Machine-learning estimates, not calculations

surrogate r2SCAN run on SiC, -1 state of the Zr_C-V_C pair, 4H finished: migration barrier = 5.1 eV
estimated HSE06 run on GaSb (F-43m), Ga-site W with an adjacent Ga vacancy with charge 0, zinc-blende finished: long-range migration barrier = 1.95 eV